ML-r²SCAN+rVV10 with HSE06 band edges gives Pm-3m HfIr3(110) on Pnma Sn2S3(101) (remark: this method failed a lab check) an n-type SBH of 0.56 eV.

ML-r²SCAN+rVV10 with HSE06 band edges predicts that the rock salt-structured NaCl(110)–Os(0001) interface has an n-type SBH of 2.84 eV.

ML-r2SCAN meta-GGA predicts that Mg3Rb2S4 in Pna21 has an ε_∞ (r2SCAN) of 3.53.

ML-r²SCAN+D3 gives melt-quenched amorphous GaAsSeS (atomic ratio Ga:As:Se:S = 7:10:63:20) (remark: a learned potential made the glass) a predicted E_g (without band tails) of 1.52 eV.